Machine-learning estimates, not calculations

ML-estimated r2SCAN+rVV10 gives a film of PdSb2(110) (Pa-3) on Ir(111) (Fm-3m) an ideal work of separation (W_sep) of 2.83 J m⁻².